Task: estimate the ML-r2SCAN meta-GGA result for CaPd9As2 [P-4m2].
Answer: reflectance at 650 nm 57.3 %